Values estimated by a neural network for materials that may not exist (not first-principles results).

ML-r2SCAN+rVV10 run on amorphous yttrium titanium hafnium zirconium oxide (Y₀.₅₂Ti₀.₂₃Hf₀.₁₈Zr₀.₀₇O₁.₇₄) (remark: a learned potential made the glass) finished: formation energy = -3.7 eV per atom
ML-r2SCAN+U run on (111) Cu₂MnO₄ surface [#43] finished: surface formation energy = 1.0 J m⁻²
ML-r2SCAN with HSE06 band edges run on Sr₃LaWN₅ [#4], Sr self-interstitial (Srᵢ) (remark: further charges may be stable) finished: acceptor level (0/-) above E_v = 2.6 eV
ML-r2SCAN with HSE06 band edges run on ZrW2 on β-Ga2O3(001) (remark: this method failed a lab check) finished: electron injection barrier = 0.1 eV
ML-DFT (PBEsol) run on ZnInGaO [#123] finished: bulk resistivity at room temperature = 18 micro-ohm cm
ML-r2SCAN+rVV10 run on Tl(0001) on LaOBr(001) (matlockite structure) (remark: this method failed a lab check) finished: ideal work of separation (W_sep) = 0.3 J m⁻²
ML-r2SCAN, quasi-harmonic to first order run on La₂O₃ [#167] finished: r2SCAN-calculated average linear thermal expansivity at T = 300 K = 7 ppm/°C
ML-r2SCAN+rVV10 run on BaZn₄S₅ [#198] finished: effective mass (holes) = 1.6 m_0